Values estimated by a neural network for known or invented materials

Calculations on gold thallium telluride (AuTl<sub>2</sub>Te) [Cmc2<sub>1</sub>] with ML-r2SCAN+rVV10 yield a reflectivity (633 nm) of 45.6 %. Calculations on intermetallic Hf<sub>6</sub>CoBi<sub>2</sub> [P-62m] with ML-r²SCAN yield a reflectivity (633 nm) of 52.7 %. Calculations on Cu<sub>3</sub>Ga<sub>8</sub>NaNi<sub>2</sub>Sr<sub>2</sub> [R-3m] with ML-r²SCAN yield a reflectivity (633 nm) of 60.7 %. With ML-r²SCAN, we obtain for titanium palladium phosphide (Ti<sub>4</sub>Pd<sub>3</sub>P<sub>8</sub>) [P-4m2] a reflectivity (633 nm) of 56.1 %. Calculations on F<sub>8</sub>Hf<sub>7</sub>Sb<sub>2</sub>W [P3m1] with ML-r2SCAN+U+rVV10 yield a reflectivity (633 nm) of 37.3 %. With ML-r²SCAN, we obtain for GeH<sub>2</sub>Rh<sub>5</sub> [Immm] a reflectivity (633 nm) of 64.9 %. Calculations on Cu2VSe4 [P-42m] with ML-r2SCAN+rVV10 yield a reflectivity (633 nm) of 31.8 %. Calculations on Ag<sub>4</sub>Al<sub>2</sub>Mg<sub>10</sub>Pt<sub>7</sub>Sr<sub>3</sub> [P2<sub>1</sub>/m] with ML-r²SCAN yield a reflectivity (633 nm) of 71.3 %. With ML-r²SCAN, we obtain for Zr2MnVIn2 [Pm] a reflectivity (633 nm) of 51.2 %. Calculations on hafnium titanium gallium carbide (HfTi<sub>2</sub>GaC) [P4/mmm] with ML-r²SCAN yield a reflectivity (633 nm) of 45.9 %. With ML-r²SCAN, we obtain for intermetallic Ca<sub>2</sub>Mg<sub>6</sub>Sn<sub>3</sub> [P-62m] a reflectivity (633 nm) of 53.3 %. With ML-r²SCAN, we obtain for copper chromium sulfide (CuCr<sub>5</sub>S<sub>8</sub>) [R3m] a reflectivity (633 nm) of 31.6 %. Calculations on intermetallic VPtIr<sub>2</sub> [P4/mmm] with ML-r²SCAN yield a reflectivity (633 nm) of 66.7 %. Calculations on Al<sub>8</sub>Ba<sub>8</sub>Ge<sub>16</sub>LaTa<sub>3</sub> [C2/m] with ML-r2SCAN+rVV10 yield a reflectivity (633 nm) of 46.1 %. With ML-r²SCAN, we obtain for calcium gallium cobalt boride (Ca<sub>3</sub>Ga<sub>4</sub>Co<sub>9</sub>B<sub>2</sub>) [P1] a reflectivity (633 nm) of 52.7 %. Calculations on intermetallic La<sub>18</sub>AgPt<sub>15</sub>Rh<sub>2</sub> [P31m] with ML-r²SCAN yield a reflectivity (633 nm) of 54.2 %. Calculations on SrSn3Al2 [Cmcm] with ML-r²SCAN yield a reflectivity (633 nm) of 66.4 %. With ML-r2SCAN+rVV10, we obtain for As<sub>5</sub>GeLa<sub>2</sub>Te<sub>2</sub>Y [Pmm2] a reflectivity (633 nm) of 40.4 %. With ML-r²SCAN, we obtain for intermetallic SrCrAuZn<sub>2</sub> [P6<sub>3</sub>/mmc] a reflectivity (633 nm) of 57.6 %. With ML-r²SCAN, we obtain for Y5In2O2 [Imma] a reflectivity (633 nm) of 48.9 %. With ML-r²SCAN, we obtain for Sr4Pd3Al [Pmm2] a reflectivity (633 nm) of 53.8 %. Calculations on intermetallic CaYNi<sub>2</sub>Ga<sub>4</sub> [Amm2] with ML-r²SCAN yield a reflectivity (633 nm) of 53.0 %. Calculations on CrGeTe [I4/mmm] with ML-r²SCAN yield a reflectivity (633 nm) of 48.4 %. Calculations on Sc2CoPd [Fm-3m] with ML-r²SCAN yield a reflectivity (633 nm) of 51.8 %. With ML-r²SCAN, we obtain for intermetallic Zr<sub>2</sub>NiGa<sub>2</sub> [C2/m] a reflectivity (633 nm) of 49.8 %. Calculations on strontium iridium zinc silicide (Sr<sub>2</sub>Ir<sub>3</sub>ZnSi<sub>4</sub>) [I4/mmm] with ML-r²SCAN yield a reflectivity (633 nm) of 63.3 %. Calculations on barium boride (Ba<sub>3</sub>B<sub>2</sub>) [P2<sub>1</sub>] with ML-r²SCAN yield a reflectivity (633 nm) of 44.9 %. Calculations on intermetallic La<sub>5</sub>Cu<sub>18</sub>SnAu [R3m] with ML-r²SCAN yield a reflectivity (633 nm) of 58.1 %. With ML-r²SCAN, we obtain for Ga<sub>2</sub>GeSiY<sub>3</sub> [Imm2] a reflectivity (633 nm) of 44.7 %. Calculations on intermetallic Sc<sub>8</sub>RuSn<sub>2</sub> [Immm] with ML-r²SCAN yield a reflectivity (633 nm) of 47.4 %. With ML-r²SCAN, we obtain for intermetallic CaSc<sub>3</sub>Rh [P2<sub>1</sub>/m] a reflectivity (633 nm) of 53.5 %. Calculations on HfZrV2N4 [P2/m] with ML-r²SCAN yield a reflectivity (633 nm) of 56.6 %.